Surrogate-model predictions

Crystal	Functional	Remark	Work of separation [J/m²]
B-terminated MoB₂ (0001)/Au (111) interface	ML-r²SCAN+rVV10	this method has passed no lab check, and failed one on pairs that react	2.44
cubic PrCd (100) on top of cubic PbTiO₃ (110)	ML-r²SCAN+rVV10	this method failed a lab check: work of separation	2.85
tetragonal TiGa₃ (101) on top of cubic Pd (111)	ML-r²SCAN+rVV10	-	4.11
cubic Li (110) on top of cubic Ge (110)	ML-r²SCAN+rVV10	this method failed a lab check: work of separation	2.18
cubic K (111) on top of cubic Rh (110)	ML-r²SCAN+rVV10	-	1.51
cubic TiN (100) on top of tetragonal RbN₃ (112)	ML-r²SCAN+rVV10	this method failed a lab check: work of separation	0.72
rhombohedral Pt₃Te₄ (0001) on top of monoclinic MnPS₃ (001)	ML-r²SCAN+rVV10	this method failed a lab check: work of separation	0.27
P6/mmm LaCu2(10-11) on R3m NiS(11-20)	ML-r²SCAN+rVV10	-	2.65
cubic HoTl (110) on top of tetragonal Ti₃Ge (101)	ML-r²SCAN+rVV10	-	2.6
Pnma Pd3B(110) on Cmcm NiB(010)	ML-r²SCAN+rVV10	-	3.4
hexagonal Y₅Ge₃ (101̄0) on top of cubic TaN (100)	ML-r²SCAN+rVV10	-	2.1
cubic ScPd₃ (111) on top of tetragonal Sn (100)	ML-r²SCAN+rVV10	-	2.41
cubic YPt₃ (100) on top of cubic KBr (100)	ML-r²SCAN+rVV10	this method failed a lab check: work of separation	0.58
tetragonal FePt (101) on top of orthorhombic Co₂Si (101)	ML-r²SCAN+rVV10	-	4.12
BaO (110)/Cu (111) interface	ML-r²SCAN+rVV10	this method failed a lab check: a work of adhesion's change between two substrates	1.07
cubic NbN (100) on top of tetragonal Ta₄N₅ (100)	ML-r²SCAN+rVV10	-	2.33